According to ML-r2SCAN+U shifted to the HSE06 gap, ZnMn$_{2}$CuO$_{6}$ in #146 has a predicted absorption onset relative to the band gap of 0.164 eV.
At the ML-r2SCAN+U level, NiRhF$_{5}$ in #15 shows a predicted smallest direct band-gap energy E$_{g}$,dir of 1.68 eV.
At the ML-r2SCAN+U level, Ca2GaAsO6 in P4mm shows a predicted slope of the minimum direct gap vs. ln(V/V$_{0}$) of -8.17 eV.
At the ML-DFT-r2SCAN level, GdCr$_{2}$Si$_{2}$ in #139 shows a density of states at the Fermi energy of 0.425 per eV per atom.
At the ML-r2SCAN+rVV10 level, amorphous In38Al35Sn22Ga5 oxide (remark: a learned potential made the glass) shows an average coordination number of the cations of 5.27.
According to ML-DFT-r2SCAN, CaSiO3 in Imma has a maximum longitudinal phonon frequency at the Gamma point of 920 cm^-1.
At the ML-DFT-r2SCAN level, Ta$_{2}$Ru in #164 shows an elastic modulus (E) of 290 GPa.
According to ML-r2SCAN+rVV10, amorphous aluminum lutetium silicon oxide (Al$_{0.79}$Lu$_{0.14}$Si$_{0.07}$O$_{1.535}$) (remark: a learned potential made the glass) has an average coordination number of the cations of 4.75.